Machine-learning estimates, not calculations

ML-predicted r2SCAN+rVV10 run on TaN(10-10) [P-62m] on a Pt(100) substrate finished: interfacial work of separation = 4.5 J/m2
ML-predicted r2SCAN+rVV10 run on Fm-3m ScN(100) on Fm-3m LiCl(100) finished: interfacial work of separation = 0.4 J/m2